# Output of a DFT surrogate for possibly hypothetical materials (not simulated directly)

[ML-r2SCAN+rVV10] Cd₁₂Te₁₀SeS (space group P3m1): G-modulus = 13.2 GPa